Predictions of a model fitted to DFT for real and hypothetical materials.

formula & symmetry & functional & estimated E$_{gap}$ [eV] \\
\hline
Rb$_{3}$Ga$_{2}$CrSe$_{6}$ & C2/c, monoclinic & ML-HSE06 & 2.2 \\
Sc$_{2}$TiO$_{5}$ & C2/c, monoclinic & ML-HSE06 & 4.6 \\